According to ML-r²SCAN+rVV10, a Cr(110)/SrSnO₃(001) stack (remark: this method failed a lab check) has a work of separation of 3.26 J/m2.

According to ML-r²SCAN+rVV10, a Pt(001)/WSi₂(110) stack (remark: this method failed a lab check) has a work of separation of 5.00 J/m2.

At the ML-r²SCAN+rVV10 level, a RuAl(110)/NiSi(210) stack (remark: this method failed a lab check) shows a work of separation of 3.65 J/m2.

According to ML-r²SCAN+rVV10, a W(110)/Ta-terminated Ta₂N(0001) stack (remark: this method failed a lab check) has a work of separation of 6.40 J/m2.

At the ML-r²SCAN+rVV10 level, Ag(111) on Ta2Si(101) (CuAl2 structure) (remark: this method failed a lab check) shows a work of separation of 2.65 J/m2.

According to ML-r²SCAN+rVV10, a Cr(110)/Pd-terminated PdCoO₂(0001) stack (remark: this method failed a lab check) has a work of separation of 5.32 J/m2.

At the ML-r²SCAN+rVV10 level, TiN(001) on MoO2(100) (tugarinovite structure) (remark: this method failed a lab check) shows a work of separation of 1.55 J/m2.

At the ML-r²SCAN+rVV10 level, a Pt(111)/B-terminated AlB₂(101̄4) stack (remark: this method failed a lab check) shows a work of separation of 4.09 J/m2.

According to ML-r²SCAN+rVV10, a Hf(0001)/Zr-terminated ZrB₂(0001) stack (remark: this method failed a lab check) has a work of separation of 4.03 J/m2.

At the ML-r²SCAN+rVV10 level, a Re(0001)/TiSi-terminated Ti₅Si₃(0001) stack (remark: this method failed a lab check) shows a work of separation of 4.40 J/m2.

According to ML-r²SCAN+rVV10, a Sb(0001)/Zr-terminated CaZrO₃(010) stack (remark: this method failed a lab check) has a work of separation of 0.43 J/m2.

According to ML-r²SCAN+rVV10, an Al(111)/CaO(001) stack (remark: this method failed a lab check) has a work of separation of 0.83 J/m2.